A fitted model's guesses for possibly hypothetical materials (not first-principles results).

With ML-r²SCAN with hybrid band edges, we obtain for a-Hf₀.₉P₀.₁O₂.₀₅ on a monolayer MoTe₂ substrate (remark: a learned potential made the glass; this method failed a lab check) an electron barrier of 1.77 eV.
With ML-r²SCAN, we obtain for the (0 1 2) surface plane of Zn₈(NH₂)₃(OH)₂F₁₁ (space group P1) a surface energy of 0.35 J/m2.
Calculations on Hf₄FeRuP₂ (space group Pm) with ML-r²SCAN yield a formation energy of -0.88 eV/atom.
Calculations on the Co₂Si (101)/rhombohedral LaAlO₃ (10-14) contact with ML-r²SCAN+rVV10 with HSE06 band edges (remark: this method failed a lab check) yield an electron barrier of 1.51 eV.
With ML-r²SCAN, we obtain for the (1 0 3) surface plane of La₄Mg₂O (space group I4/mmm) a work function of 2.84 eV.
With ML-r²SCAN, we obtain for the (010) surface of Y2Au3Ga2 (space group C2/m) a surface energy of 1.25 J/m2.
With ML-r²SCAN, we obtain for the (113) surface of Sr3MgCo4Si2Ge10 (space group P4/mmm) a work function of 3.86 eV.
With ML-r²SCAN+rVV10, we obtain for the (221) surface of Y3TlO (space group Pm-3m) a surface energy of 1.30 J/m2.
Calculations on LiPtPaS₃ (space group Cmcm) with ML-r²SCAN yield a formation energy of -1.42 eV/atom.
Calculations on ilmenite potassium metaantimonate with ML-r²SCAN yield a shear modulus of 36.3 GPa.
With ML-r²SCAN+rVV10, we obtain for Ca₃LaGaSb₄ (space group Cc) an electron effective mass of 0.37 m_e.
Calculations on N/Ti site exchange in Ti₄ON₄ (space group I4/m) (charge: 0) with ML-r²SCAN yield an energy to exchange two nearby atoms of 9.69 eV.
With ML-r²SCAN+rVV10, we obtain for bilayer CuInP2Se6 (remark: this method failed a lab check) a work of separation of 0.277 J/m².
Calculations on amorphous Ga6Se94 with ML-r²SCAN with HSE06's shift (remark: a learned potential made the glass; this method failed a lab check) yield an estimated Tauc gap of 1.39 eV.
Calculations on the (0 2 1) surface plane of Lu₂Ir₅B₄ (space group Fmmm) with ML-r²SCAN yield a surface energy of 2.20 J/m2.
With ML-r²SCAN with hybrid band edges, we obtain for amorphous Ca0.9Si0.1O1.22Mg0.52 on monolayer MoSe2 (remark: a learned potential made the glass; this method failed a lab check) an electron barrier of 2.70 eV.
With an ML model of a dielectric-dependent hybrid + spin-orbit coupling, we obtain for the β-Ga₀.₇₅Al₁.₂₅O₃/β-Ga₁.₅Al₀.₅O₃ interface on β-In₀.₅Ga₁.₅O₃(001) (remark: this method failed a lab check) a hole barrier from the first layer into the second of -0.19 eV.
With ML-r²SCAN+rVV10, we obtain for the NbRhSe₄ bilayer (remark: this method failed a lab check) a work of separation of 0.354 J/m².
With ML-r²SCAN, we obtain for the (1 3 1) surface plane of BaGa₂ThO₆ (space group C2/m) a surface energy of 0.87 J/m2.
Calculations on Mn on V's site in AlVO4 (space group I-4) with ML-r²SCAN with HSE06 band edges (remark: further charges may be stable) yield a transition level above valence band (+1/0) of 1.65 eV.
Calculations on a chromium-on-silicon substitution in silica (space group P3₁21) with ML-r²SCAN (remark: further charges may be stable) yield a transition level above valence band (+1/0) of 1.98 eV.
With ML-r²SCAN+rVV10 with HSE06 band edges, we obtain for monolayer GaSe on Fe(100) (remark: this method failed a lab check) an electron barrier of 0.99 eV.
With ML-HSE06, we obtain for the (1 0 0) surface plane of SrSn₂O₃ (space group Pnma) (from the bulk band edges) an ionization potential of 5.14 eV.
With ML-HSE06, we obtain for CaAl2O4 (space group P63) an electronic permittivity of 2.66.